Calculated results with some random noise added

Q: What does approximate HSE06 give for Ca on Ga's site next to Cl on O's site in β-Ga2O3 [C2/m]?
A: The binding energy E_b (positive if bound) for neutral pair from neutral constituents is 3.74 eV.